# A fitted model's guesses for materials that may not exist (not simulated directly)

[ML-r²SCAN+rVV10] ZnTe₂O₇ (P2₁, #4): ΔE_f = -1.1 eV atom⁻¹
[an ML model of the study of adsorption in HSE06+D4 (starting from r²SCAN's structures)] Zr3Pd3Fe4 (I-43d), (110) surface: fluorine adsorption energy E_ads at the HSE06-D4 level = -2.5 eV
[ML-DFT-r2SCAN] RbLiCd₃O₄ (Cm, #8): G = 23 GPa
[ML-DFT-r2SCAN] (101̄0)-oriented langasite-type Sr₃Al₃NbSi₂O₁₄ surface, from the bulk band edges: VBM depth below vacuum = 7.1 eV
[ML-DFT-HSE06] (101̄4)-oriented Bi₂Sn₃Te₆ surface (R3̄m, #166), from the bulk band edges: VBM depth below vacuum = 4.5 eV
[ML-r²SCAN+rVV10] monoclinic In₂Ge₂O₇(010) deposited on monoclinic Ag₂ZnSiS₄(010) (remark: this method failed a lab check): ideal work of separation = 0.9 J m⁻²
[ML-DFT-r2SCAN] YO(OH) (P2₁/m, #11), (101̄) slab, from the bulk band edges: VBM depth below vacuum = 5.7 eV
[ML-DFT-r2SCAN] CrPt₉In₂ (R3̄m, #166): ΔE_f = -0.3 eV atom⁻¹